Neural-network predictions:

With ML-r2SCAN+rVV10, we obtain for Ca4N3 in R-3m, no. 166 a minimum unscreened plasma energy over polarizations of 0.84 eV.